According to ML-r2SCAN+rVV10 with HSE06 band edges, orthorhombic SnS (100) contacted by cubic ScSb (100) (remark: this method failed a lab check) has a Schottky barrier height for electrons of 0.61 eV.

According to ML-r2SCAN meta-GGA, Zn on Ga's site in GaN (space group P63mc) (remark: further charges may be stable) has a trap level Et − Ev (0/-) of 0.41 eV.